Estimated by a model fitted to DFT

{"formula": "silicon", "case": "extra, interstitial Mn atom beside substitutional Ge on the Si sublattice", "xc": "estimated HSE06", "remark": "shallow levels aren't counted", "ε(+2/+1) measured down from the conduction band edge [eV]": 0.8}